ML-r²SCAN gives a-Si0.36Ta0.34Al0.25Sc0.05O2.02 (remark: a learned potential made the glass) an E_form of -3.00 eV/atom.
ML-r²SCAN gives a-Si0.51Al0.33Y0.16O1.755 (remark: a learned potential made the glass) an E_form of -3.12 eV/atom.
ML-r²SCAN+D3 predicts that a-Ga0.06Si0.13Sb0.27S0.54 (remark: a learned potential made the glass) has an E_form of -0.40 eV/atom.
ML-r²SCAN+D3 predicts that a-Ge0.21As0.06Te0.17Se0.56 (remark: a learned potential made the glass) has an E_form of -0.09 eV/atom.
ML-r²SCAN gives amorphous 95.3SiO2·4.7La2O3 (remark: a learned potential made the glass) an E_form of -2.99 eV/atom.
ML-r²SCAN+D3 gives a-Ge0.15Te0.28Se0.57 (remark: a learned potential made the glass) an E_form of -0.05 eV/atom.
ML-r²SCAN+D3 gives a-As0.18Sb0.03Te0.68Se0.11 (remark: a learned potential made the glass) an E_form of 0.09 eV/atom.
ML-r²SCAN gives amorphous Ta43Ge42Y15 oxynitride with 6% N (remark: a learned potential made the glass) an E_form of -2.60 eV/atom.
ML-r²SCAN gives amorphous Si76Y20Ti4 oxide (remark: a learned potential made the glass) an E_form of -3.09 eV/atom.
ML-r²SCAN predicts that a-Al0.74Ge0.16Ta0.1O1.68 (remark: a learned potential made the glass) has an E_form of -2.92 eV/atom.
ML-r²SCAN gives a-Si0.31Mg0.31Ca0.25Y0.13O1.375 (remark: a learned potential made the glass) an E_form of -3.16 eV/atom.
ML-r²SCAN predicts that a-Si0.96Al0.04O1.98 (remark: a learned potential made the glass) has an E_form of -2.92 eV/atom.
ML-r²SCAN+D3 gives a-Ge0.06Sb0.18Te0.61Se0.15 (remark: a learned potential made the glass) an E_form of 0.01 eV/atom.
ML-r²SCAN predicts that amorphous germanium tantalum magnesium oxynitride (Ta/(Ge+Ta+Mg) = 0.38, Mg/(Ge+Ta+Mg) = 0.03, N/(N+O) = 0.35) (remark: a learned potential made the glass) has an E_form of -1.82 eV/atom.
ML-r²SCAN+D3 predicts that a-Si0.17As0.26Sb0.35Te0.22 (remark: a learned potential made the glass) has an E_form of 0.06 eV/atom.
ML-r²SCAN predicts that a-Si0.56La0.4Sr0.04O1.76 (remark: a learned potential made the glass) has an E_form of -3.30 eV/atom.
ML-r²SCAN+D3 gives amorphous Si34Sb6Te21Se39 (remark: a learned potential made the glass) an E_form of -0.21 eV/atom.
ML-r²SCAN predicts that amorphous lanthanum silicon scandium oxynitride (Si/(La+Si+Sc) = 0.33, Sc/(La+Si+Sc) = 0.11, N/(N+O) = 0.4) (remark: a learned potential made the glass) has an E_form of -2.60 eV/atom.
ML-r²SCAN+D3 gives a-As0.36Sb0.05Se0.59 (remark: a learned potential made the glass) an E_form of -0.04 eV/atom.
ML-r²SCAN gives amorphous silicon scandium titanium oxynitride (Sc/(Si+Sc+Ti) = 0.28, Ti/(Si+Sc+Ti) = 0.06, N/(N+O) = 0.28) (remark: a learned potential made the glass) an E_form of -2.55 eV/atom.
ML-r²SCAN predicts that amorphous Si68Mg32 oxynitride with 39% N (remark: a learned potential made the glass) has an E_form of -2.14 eV/atom.
ML-r²SCAN+D3 predicts that a-Ga6As53Te17Se24 (remark: a learned potential made the glass) has an E_form of 0.00 eV/atom.
ML-r²SCAN predicts that amorphous Ta64Al26Sr7Y3 oxide (remark: a learned potential made the glass) has an E_form of -3.03 eV/atom.
ML-r²SCAN predicts that a-Si0.67Y0.33O1.835 (remark: a learned potential made the glass) has an E_form of -3.20 eV/atom.